monoclinic Np₂As₈Ru (Cm, No. 8)
functional: ML-r2SCAN
unscreened plasma frequency: 1.30 eV

SrCuZn4 (P4/mmm)
functional: ML-r2SCAN
unscreened plasma frequency: 6.27 eV

tetragonal Zn₄PtLa₂Si₃ (P4̄m2, No. 115)
functional: ML-r2SCAN
unscreened plasma frequency: 3.31 eV

orthorhombic Mg₇Sm₄Ge₆ (Cccm, No. 66)
functional: ML-r2SCAN
unscreened plasma frequency: 2.01 eV

tetragonal ZnPt₂Nb (I4/mmm, No. 139)
functional: ML-r2SCAN
unscreened plasma frequency: 3.86 eV

monoclinic Rh₃Na₂O₈ (C2/m, No. 12)
functional: ML-r2SCAN
unscreened plasma frequency: 0.74 eV

Y2MnAl3 (P63/mmc)
functional: ML-r2SCAN
unscreened plasma frequency: 2.57 eV

tetragonal AuRu₄Mg₅ (P4/mmm, No. 123)
functional: ML-r2SCAN
unscreened plasma frequency: 5.59 eV

rhombohedral Pd₄Lu₃ (R3̄, No. 148)
functional: ML-r2SCAN
unscreened plasma frequency: 3.39 eV

ScZrRu (Cmcm)
functional: ML-r2SCAN
unscreened plasma frequency: 3.86 eV

tetragonal Pd₁₄CrNb₂Mg₂ (I4mm, No. 107)
functional: ML-r2SCAN
unscreened plasma frequency: 2.72 eV

orthorhombic Au₇BiGa₂₁Mg₅Ca₁₄ (Cmc2₁, No. 36)
functional: ML-r2SCAN
unscreened plasma frequency: 2.61 eV

tetragonal MnZr₆As₂C₂N₄ (P4̄, No. 81)
functional: ML-r2SCAN
unscreened plasma frequency: 2.31 eV

monoclinic Zn₉Au₂Ag₃ (C2/m, No. 12)
functional: ML-r2SCAN
unscreened plasma frequency: 6.75 eV

tetragonal PdAl₁₂Sc₆Mg₃La₂ (I4̄2m, No. 121)
functional: ML-r2SCAN
unscreened plasma frequency: 2.19 eV

tetragonal RuFeGa₂ (P4/mmm, No. 123)
functional: ML-r2SCAN
unscreened plasma frequency: 3.24 eV

hexagonal Zr₄Hf₈Sb₃C₆ (P6̄m2, No. 187)
functional: ML-r2SCAN
r2SCAN plasma frequency: 3.09 eV

cubic Cr₄CaTe₈ (F4̄3m, No. 216)
functional: ML-r2SCAN
unscreened plasma frequency: 1.83 eV

hexagonal BiSr (P6₃/mmc, No. 194)
functional: ML-r2SCAN+rVV10
unscreened plasma frequency: 3.59 eV

tetragonal In₂IrNi (P4/mmm, No. 123)
functional: ML-r2SCAN
unscreened plasma frequency: 5.50 eV

monoclinic IrAgNi₅Cr₆Al₃ (Cm, No. 8)
functional: ML-r2SCAN
unscreened plasma frequency: 1.71 eV

triclinic Al₃PdLa₃Si₂ (P1̄, No. 2)
functional: ML-r2SCAN
unscreened plasma frequency: 2.36 eV

tetragonal Pd₂ScTb₃ (P4/mmm, No. 123)
functional: ML-r2SCAN
unscreened plasma frequency: 3.51 eV

orthorhombic Bi₂Pb₂Ca (Cmcm, No. 63)
functional: ML-r2SCAN
unscreened plasma frequency: 4.62 eV